| Crystal | Functional | Remark | Young's modulus [GPa] |
|---|---|---|---|
| amorphous Ge43Ir23Te19Al15 oxide | ML-r²SCAN+rVV10 | a learned potential made the glass | 61 |
| Si0.47La0.41Ba0.12O0.702N0.648 glass | ML-r²SCAN+rVV10 | a learned potential made the glass | 87 |
| amorphous Al80Sr10Hf10 oxide | ML-r²SCAN+rVV10 | a learned potential made the glass | 135 |
| amorphous Si47Sr29Zr20Al4 oxide | ML-r²SCAN+rVV10 | a learned potential made the glass | 73 |
| Fe44Co22Ta19Nb15 glass | ML-r2SCAN meta-GGA | a learned potential made the glass; the modulus is about 15% above a fully relaxed glass's | 146 |
| (Ga2O3)0.481(SnO2)0.519 glass | ML-r²SCAN+rVV10 | a learned potential made the glass | 129 |
| Nb39Ge26Sb35 glass | ML-r²SCAN+rVV10 | a learned potential made the glass | 81 |
| Mo72Nb16Ge4B8 glass | ML-r2SCAN meta-GGA | a learned potential made the glass; the modulus is about 15% above a fully relaxed glass's | 170 |
| Sr0.61B0.39O0.573N0.415 glass | ML-r²SCAN+rVV10 | a learned potential made the glass | 49.3 |
| (SiO2)0.834(Ga2O3)0.07(WO3)0.096 glass | ML-r²SCAN+rVV10 | a learned potential made the glass | 58 |
| Bi72Ge17As11 glass | ML-r²SCAN+rVV10 | a learned potential made the glass | 29.6 |
| In17Si44Se39 glass | ML-r²SCAN+rVV10 | a learned potential made the glass | 43.9 |
| (HfO2)0.523(SnO2)0.341(Bi2O3)0.136 glass | ML-r²SCAN+rVV10 | a learned potential made the glass | 107 |
| (GeO2)0.837(Lu2O3)0.163 glass | ML-r²SCAN+rVV10 | a learned potential made the glass | 74 |
| amorphous Nb44Si28Ca28 oxide | ML-r²SCAN+rVV10 | a learned potential made the glass | 68 |
| (Nb2O5)0.345(SiO2)0.621(Y2O3)0.034 glass | ML-r²SCAN+rVV10 | a learned potential made the glass | 61 |
| (BaO)0.734(Ta2O5)0.146(La2O3)0.07(Nb2O5)0.051 glass | ML-r²SCAN+rVV10 | a learned potential made the glass | 50.1 |
| Ta28Ti27W19B26 glass | ML-r2SCAN meta-GGA | a learned potential made the glass; the modulus is about 15% above a fully relaxed glass's | 191 |
| Sn37La5Se58 glass | ML-r²SCAN+rVV10 | a learned potential made the glass | 25.8 |
| (Al2O3)0.562(TiO2)0.438 glass | ML-r²SCAN+rVV10 | a learned potential made the glass | 152 |
| Si0.79Mg0.21O1.236N0.369 glass | ML-r²SCAN+rVV10 | a learned potential made the glass | 110 |
| W55Ta30Cu15 glass | ML-r2SCAN meta-GGA | a learned potential made the glass; the modulus is about 15% above a fully relaxed glass's | 179 |
| Hf0.59Y0.23Si0.18O1.371N0.343 glass | ML-r²SCAN+rVV10 | a learned potential made the glass | 133 |
| Si0.64Ca0.21Zr0.15O0.914N0.584 glass | ML-r²SCAN+rVV10 | a learned potential made the glass | 116 |